Output of a DFT surrogate for known or invented materials (not simulated directly)

Calculations on a neutral Ge monovacancy in triclinic TiGe4O10 (P-1, #2) (Ge-rich) with ML-DFT-r2SCAN yield a change in net magnetisation of 0.00 Bohr magnetons. Calculations on a neutral Sc monovacancy in cubic CdSc2S4 (Fd-3m, #227) (Sc-rich) with ML-DFT-r2SCAN yield a change in net magnetisation of 1.01 Bohr magnetons. With ML-DFT-r2SCAN, we obtain for a neutral W monovacancy in triclinic AlCuWBr3O3F4 (P-1, #2) (W-rich) a change in net magnetisation of 0.15 Bohr magnetons. Calculations on a neutral Cs monovacancy in orthorhombic Cs2Sb (Pnma, #62) (Cs-rich) with ML-r2SCAN+rVV10 yield a change in net magnetisation of 0.46 Bohr magnetons. With ML-DFT-r2SCAN, we obtain for a neutral N monovacancy in cubic CaSc3O3N (Pm-3m, #221) (N-rich) a change in net magnetisation of -0.01 Bohr magnetons. With ML-DFT-r2SCAN, we obtain for a neutral S monovacancy in hexagonal LaS (P-6m2, #187) (S-rich) a change in net magnetisation of 0.00 Bohr magnetons. Calculations on a neutral H monovacancy in monoclinic Li3(SO3)(OH) (P21/m, #11) (H-rich) with ML-r2SCAN+rVV10 yield a change in net magnetisation of 1.01 Bohr magnetons. With ML-r2SCAN+rVV10, we obtain for a neutral S monovacancy in tetragonal SnS2 (I4/mcm, #140) (S-rich) a change in net magnetisation of -0.01 Bohr magnetons.